Learned estimates of DFT results for materials that may not exist (not simulated directly)

When Si-Zr-O-N glass (cation ratio Si:Zr = 84:16, N/(N+O) = 0.65) is calculated with ML-r²SCAN+rVV10 (remark: a learned potential made the glass), the E-modulus is 175 GPa.
When a Na2Te(110) (Fm-3m)/MgAl2Se4(0001) (R-3m) stack is calculated with ML-r²SCAN+rVV10 with HSE06 band edges, the valence band discontinuity ΔEv (positive if higher in Na2Te) is 0.41 eV.
We ran ML-r²SCAN, quasi-harmonic to first order on YScSbTe (space group R3m) and found that its direction-averaged linear expansion coefficient αL(300 K) computed with the r2SCAN functional is 11.4 10⁻⁶/K.
We ran ML-r²SCAN+rVV10 on W0.72Hf0.28Ox glass (remark: a learned potential made the glass) and found that its material density is 6.03 g/cm3.
We ran ML-r²SCAN+rVV10 on BiSnOx glass (Bi:Sn = 79:21) (remark: a learned potential made the glass) and found that its material density is 8.03 g/cm3.
When orthorhombic CaMnO4 (space group Pbcn) is calculated with ML-DFT-HSE06, the electronic dielectric constant is 4.48.
We ran ML-r²SCAN, from the Fermi surface on trigonal Zr3WMn8 (space group P3m1) and found that its average plasma frequency is 1.35 eV.
We ran ML-r²SCAN with HSE06 band edges on the point defect Sn_Bi in monoclinic Bi2O2(SO4) (space group C2/c) (at the chemical potential limit most favorable to the defect) (remark: further charges may be stable) and found that its formation energy with the Fermi level at midgap is 1.31 eV.
We ran an ML model of a dielectric-dependent hybrid + spin-orbit coupling on the PbSn0.5Ti0.5O3/BaZr0.5Sn0.5O3 interface on a (001) SrTiO3 substrate (remark: this method failed a lab check) and found that its conduction band discontinuity ΔEc (positive if higher in BaZr0.5Sn0.5O3) is 2.36 eV.
We ran ML-DFT-HSE06 on monoclinic RaBi6S2O14 (space group C2/m) and found that its predicted Eg is 3.24 eV.
We ran ML-DFT-r2SCAN on the (010) surface of orthorhombic YNiGa2 (space group Cmmm) and found that its surface energy per unit area is 1.43 J/m2.
We ran ML-r²SCAN+rVV10 on monolayer InSe contacted by Ni(111) and found that its work of adhesion W_adh for rigid separation is 1.01 J/m2.